Task: estimate the ML-HSE06 + SOC result for the interface of Hg$_{0.25}$Zn$_{0.5625}$Cd$_{0.1875}$S$_{0.5625}$Se$_{0.25}$Te$_{0.1875}$ with AlP grown on GaAs(001) (remark: this method failed a lab check).
Answer: electron barrier from the first layer into the second 0.30 eV

Task: estimate the ML-HSE06 + SOC result for Al0.1875Ga0.8125N/In0.0625Ga0.9375N on ZnO(0001) (remark: this method failed a lab check).
Answer: electron barrier from the first layer into the second -0.35 eV

Q: What does ML-HSE06 + SOC give for Zn0.75Mg0.25Se/Al0.875Ga0.125As0.75P0.25 on Si0.75Ge0.25(001) (remark: this method failed a lab check)?
A: The electron barrier from the first layer into the second is 0.00 eV.

Task: estimate the ML-HSE06 + SOC result for AlAs0.75P0.25/Al0.125Ga0.875As on GaAs(001) (remark: this method failed a lab check).
Answer: electron barrier from the first layer into the second 0.11 eV

Task: estimate the ML-HSE06 + SOC result for the interface of In$_{0.3125}$Ga$_{0.6875}$As with In$_{0.25}$Ga$_{0.75}$As grown on GaAs(001) (remark: this method failed a lab check).
Answer: electron barrier from the first layer into the second 0.05 eV

Task: estimate the ML-HSE06 + SOC result for the interface of In$_{0.8125}$Ga$_{0.1875}$As$_{0.375}$P$_{0.625}$ with In$_{0.75}$Al$_{0.1875}$Ga$_{0.0625}$As grown on In$_{0.5625}$Ga$_{0.4375}$As(001) (remark: this method failed a lab check).
Answer: electron barrier from the first layer into the second -0.07 eV

Task: estimate the ML-HSE06 + SOC result for the interface of Al$_{0.9375}$Ga$_{0.0625}$As with In$_{0.5}$Al$_{0.125}$Ga$_{0.375}$As$_{0.6875}$P$_{0.3125}$ grown on GaAs(001) (remark: this method failed a lab check).
Answer: electron barrier from the first layer into the second -0.26 eV

Task: estimate the ML-HSE06 + SOC result for the interface of CdTe with Hg$_{0.3125}$Cd$_{0.625}$Mg$_{0.0625}$Te grown on HgTe(001) (remark: this method failed a lab check).
Answer: electron barrier from the first layer into the second -0.35 eV